ZrNb₅C₄ (space group C2/m), (201̄) surface
functional: ML-r2SCAN
work function φ: 3.51 eV